Estimates for ideal, clean interfaces

## Pm-3m LaMg(110)/I4/mcm Mo2B(001)
ML-predicted r²SCAN+rVV10 results
work of separation (WoS): 2.92 J/m2

## P63/mmc Be(0001)/Pnma CaTiO3(001)
ML-predicted r²SCAN+rVV10 results
remark: this method failed a lab check: work of separation
work of separation (WoS): 1.2 J/m2

## Pm-3m TmMg(110) on Pnnm CrB4(101)
ML-predicted r²SCAN+rVV10 results
work of separation (WoS): 3.38 J/m2

## P-3m1 Sc2C(0001)/P63/mmc Hf(10-11)
ML-predicted r²SCAN+rVV10 results
work of separation (WoS): 3.03 J/m2

## C2/m TaSb2(10-1)/P63/mmc C(0001)
ML-predicted r²SCAN+rVV10 results
work of separation (WoS): 0.33 J/m2

## Pm-3m BaNbO3(100) on I41/amd YSi2(001)
ML-predicted r²SCAN+rVV10 results
work of separation (WoS): 2.04 J/m2

## Pnma IrGe(001)/Pm-3m YPt3(100)
ML-predicted r²SCAN+rVV10 results
work of separation (WoS): 3.4 J/m2

## Pt(001)/Sc2Si2O7(110) interface
ML-predicted r²SCAN+rVV10 results
remark: this method failed a lab check: a work of adhesion's change between two substrates
interfacial cleavage energy: 0.95 J/m2